Estimated by a model fitted to DFT

{"formula": "monoclinic HfO2", "case": "Mo substituting for Hf beside substitutional Al on the Hf sublattice", "xc": "ML-estimated HSE06", "remark": "shallow levels aren't counted", "thermodynamic charge transition level (-1/-2) from the valence band [eV]": 4.75}
{"formula": "3C-SiC", "sg": "F-43m", "case": "Sc on Si's site next to Zn on C's site", "xc": "surrogate HSE06", "remark": "shallow levels aren't counted", "energy of the +2/+1 transition above the valence band top [eV]": 0.09}